# Neural-network predictions for possibly hypothetical materials

With ML-HSEsol, we obtain for Ni5O4(O2) (C2/m, No. 12) an estimated VBM–CBM gap of 1.5 eV.

Calculations on RaAs4P15 (C2, No. 5) with ML-hybrid DFT (HSE06) yield an estimated VBM–CBM gap of 1.3 eV.

With ML-hybrid DFT (HSE06), we obtain for CsU2Mn2TcAu2O13 (Amm2) an estimated VBM–CBM gap of 1.6 eV.

Calculations on Zn16Sn8O31Se (Cm, No. 8) with ML-hybrid DFT (HSE06) yield an estimated VBM–CBM gap of 2.0 eV.

Calculations on SnGe2S3 (Pnma, No. 62) with ML-hybrid DFT (HSE06) yield an estimated VBM–CBM gap of 1.4 eV.

Calculations on AlBi7Au8O24 (Pm, No. 6) with ML-GW (G₀W₀@r2SCAN) yield an estimated VBM–CBM gap of 2.3 eV.

Calculations on In2TeS2 (I41md, No. 109) with ML-HSEsol yield an estimated VBM–CBM gap of 2.6 eV.

Calculations on ordered K1.5Li0.5RuO3 (C2/m, No. 12) with ML-hybrid DFT (HSE06) yield an estimated VBM–CBM gap of 2.0 eV.

With ML-hybrid DFT (HSE06), we obtain for K2CuF4 (I4/mmm) an estimated VBM–CBM gap of 3.8 eV.

Calculations on Li2Nd2O(BO3)2 (P-31c, No. 163) with ML-hybrid DFT (HSE06) (remark: 4f levels left out) yield an estimated VBM–CBM gap of 5.9 eV.

With ML-hybrid DFT (HSE06), we obtain for CsTbMgTe3 (Cmcm, No. 63) (remark: 4f levels left out) an estimated VBM–CBM gap of 2.4 eV.

Calculations on K2PaPuO4 (P2/m) with ML-hybrid DFT (HSE06) yield an estimated VBM–CBM gap of 0.0 eV.